{"formula": "Rb2TiMoN4", "sg": "I-4, tetragonal", "xc": "ML-r²SCAN", "cohesive energy per atom [eV atom⁻¹]": 4.8}